Surrogate-model predictions

We ran ML-predicted r2SCAN+rVV10 on TiSi₂ (010) (Fddd) deposited on rhombohedral TeO₃ (0001) (remark: this method failed a lab check: work of separation) and found that its ideal work of separation (W_sep) is 5.5 J/m². When hexagonal MgB₂ (10-10) deposited on orthorhombic Zn₂PN₃ (100) is calculated with ML-predicted r2SCAN+rVV10 (remark: this method failed a lab check: work of separation), the ideal work of separation (W_sep) is 2.6 J/m². We ran ML-predicted r2SCAN+rVV10 on orthorhombic BiTaO₄ (010) deposited on trigonal MgAl₂C₂ (0001) and found that its ideal work of separation (W_sep) is 1.1 J/m². We ran ML-predicted r2SCAN+rVV10 on Pm-3m AuZn(111) on Fm-3m Co2MnSi(111) and found that its ideal work of separation (W_sep) is 3.3 J/m². We ran ML-predicted r2SCAN+rVV10 on orthorhombic Ca₃SiO (100) deposited on trigonal SnSe₂ (0001) and found that its ideal work of separation (W_sep) is 1.3 J/m². We ran ML-predicted r2SCAN+rVV10 on P63mc AlN(10-10) on P-4m2 Ga2AsP(100) [zincblende (110)] and found that its ideal work of separation (W_sep) is 1.2 J/m². When tetragonal In (101) deposited on GaSe (0001) (P-6m2) is calculated with ML-predicted r2SCAN+rVV10 (remark: this method failed a lab check: work of separation), the ideal work of separation (W_sep) is 0.3 J/m². When Fm-3m Co(110) on C2/m CuAl(10-1) is calculated with ML-predicted r2SCAN+rVV10, the ideal work of separation (W_sep) is 3.8 J/m². When cubic PrMg (100) deposited on hexagonal MoS₂ (0001) is calculated with ML-predicted r2SCAN+rVV10 (remark: this method failed a lab check: work of separation), the ideal work of separation (W_sep) is 1.4 J/m². We ran ML-predicted r2SCAN+rVV10 on B-terminated ScB₂ (0001) (aluminium diboride structure) covered by TiN (001) (remark: this method has passed no lab check, and failed one on pairs that react) and found that its separation work is 2.6 J/m². When tetragonal Pt₂Si (101) deposited on cubic Ir (111) is calculated with ML-predicted r2SCAN+rVV10, the ideal work of separation (W_sep) is 3.4 J/m². We ran ML-predicted r2SCAN+rVV10 on cubic Si (100) deposited on orthorhombic SiSe₂ (010) and found that its ideal work of separation (W_sep) is 0.5 J/m². When P63/mmc AuSn(0001) on P63/mmc Co(10-10) is calculated with ML-predicted r2SCAN+rVV10, the ideal work of separation (W_sep) is 2.7 J/m². When P4/mmm MnGa(001) on Pnnm OsP2(101) is calculated with ML-predicted r2SCAN+rVV10 (remark: this method failed a lab check: work of separation), the ideal work of separation (W_sep) is 3.4 J/m². When cubic Y₂C₃ (100) deposited on tetragonal Ta₂B (001) is calculated with ML-predicted r2SCAN+rVV10, the ideal work of separation (W_sep) is 3.4 J/m². When HfN (001) (rock salt structure) covered by Ni (001) is calculated with ML-predicted r2SCAN+rVV10 (remark: this method has passed no lab check, and failed one on pairs that react), the separation work is 3.8 J/m². We ran ML-predicted r2SCAN+rVV10 on Fm-3m Co2MnGe(111) on F-43m GaAs(111)B (remark: this method failed a lab check: work of separation) and found that its ideal work of separation (W_sep) is 2.9 J/m². When tetragonal ZrSiSe (001) deposited on monoclinic NbSb₂ (10-1) is calculated with ML-predicted r2SCAN+rVV10, the ideal work of separation (W_sep) is 0.5 J/m². When B-terminated NbB₂ (0001) (aluminium diboride structure) covered by Co (0001) is calculated with ML-predicted r2SCAN+rVV10 (remark: this method has passed no lab check, and failed one on pairs that react), the separation work is 4.7 J/m². When tetragonal Zr₂Ni (101) deposited on trigonal CaCd₂P₂ (10-11) is calculated with ML-predicted r2SCAN+rVV10 (remark: this method failed a lab check: work of separation), the ideal work of separation (W_sep) is 2.2 J/m². We ran ML-predicted r2SCAN+rVV10 on rhombohedral Zr₃O (10-11) deposited on hexagonal ZrB₂ (11-20) and found that its ideal work of separation (W_sep) is 3.9 J/m². When Fm-3m ScB12(100) on R-3m CaCN2(01-12) is calculated with ML-predicted r2SCAN+rVV10 (remark: this method failed a lab check: work of separation), the ideal work of separation (W_sep) is 1.1 J/m². We ran ML-predicted r2SCAN+rVV10 on tetragonal Cu₂ZnGeS₄ (110) deposited on cubic ScNiBi (110) and found that its ideal work of separation (W_sep) is 1.3 J/m². When cubic Co₂FeAl (110) deposited on orthorhombic GdScO₃ (100) is calculated with ML-predicted r2SCAN+rVV10 (remark: this method failed a lab check: work of separation), the ideal work of separation (W_sep) is 1.7 J/m².